Estimated by a model fitted to DFT

cubic AuZn(110) grown on paraelectric BaAl2O4(0001) by estimated r2SCAN+rVV10 (remark: this method failed a lab check: work of separation) => work of separation per unit area 1.33 J/m2
cubic BP(110) grown on trigonal ZrS2(0001) by estimated r2SCAN+rVV10 => work of separation per unit area 0.33 J/m2
F-43m BP(111)B on Fm-3m Li2Te(110) by estimated r2SCAN+rVV10 => work of separation per unit area 0.74 J/m2
bcc Na(110) grown on C15 MgCu2(100) by estimated r2SCAN+rVV10 => work of separation per unit area 1.32 J/m2
bcc Na(100) grown on orthorhombic Zn2SnO4(010) [spinel (110)] by estimated r2SCAN+rVV10 (remark: this method failed a lab check: work of separation) => work of separation per unit area 2.5 J/m2
W-ended WC(0001) covered by Al(111) by estimated r2SCAN+rVV10 (remark: this method has passed no lab check, and failed one on pairs that react) => interface separation energy 4.39 J/m2
tetragonal Ta5Ge3(110) grown on cubic C(100) by estimated r2SCAN+rVV10 (remark: this method failed a lab check: work of separation) => work of separation per unit area 6.13 J/m2
Fd-3m LaPt2(111) on P-3m1 MgCl2(0001) by estimated r2SCAN+rVV10 (remark: this method failed a lab check: work of separation) => work of separation per unit area 0.46 J/m2